# Approximate values from a learned model for possibly hypothetical materials (not simulated directly)

With ML-r²SCAN, we obtain for the Cu(Ga) alloy at 600 K a GB segregation free energy of -0.23 eV.